These calculated values have been blurred a little, so none is exact

## 4H-SiC in P63mc, B_C-H_i complex
approximate HSE06 results
binding energy of the 0 complex: 1.75 eV

## alpha-GaN, substitutional S on the N site paired with the Fe_Ga substitutional defect at nearest-neighbour distance
approximate HSE06 results
binding energy (positive if they attract) (Fermi level at mid-gap): -0.16 eV

## alpha-quartz SiO2, complex of a hafnium atom occupying a silicon site and nitrogen at an oxygen site
approximate HSE06 results
transition level above valence band (0/-1): 4.23 eV